Estimates, from a fitted model

Columns: ML-estimated melting point [K]; ML-estimated bulk modulus B [GPa]; ML-estimated Debye temperature [K]; ML-estimated volume per atom [Å³]
GdGa4: 1103 74 270 19.30
Al5Ge3: 835 71 360 18.86
Na2Mo7O22: 1014 53 360 13.64
Ca3Ge5: 1214 54 310 23.1
Ga2Ni3Se2: 1032 82 270 15.54
ReF4: 668 29.3 250 13.35
ICCl7: 284 7.8 140 27.6
Rb2Os3I12Br2: 587 10.1 96 38.9
Rb2LaBr5: 914 16.3 150 35.8
BeAg2GeO4: 1325 117 320 11.87
HfHg3S2Cl6: 717 20.5 130 26.4
LaScS3: 1845 79 330 22.4
KCaF3: 1409 50 420 16.75
Li2Y: 687 22.4 250 25.7
RbCI5: 432 7.7 93 40.7
GdRh3: 1838 154 260 16.71
Ca2ZnSi2S7: 1280 50 340 21.9
Y26In9Ru8: 1313 70 250 25.9
GdSi2: 1760 91 340 18.61
SeB: 1281 41.0 340 16.40
SbBr5: 317 7.8 110 36.6
P2Pd5: 1279 164 230 14.40
TlH: 379 19.0 110 19.06
Zn0.3Hg0.7Se: 1146 55 170 26.6
IrS12: 524 14.1 200 24.2
Au3Bi: 911 113 140 19.64
OGe6: 828 63 300 20.5
K3HoNi3F12: 1317 64 390 13.95
Mn3As5: 1081 57 320 17.48
CrGaPt: 1487 154 280 14.63
SnMn: 1144 62 300 18.71
Sr2TeO: 1857 51 210 26.7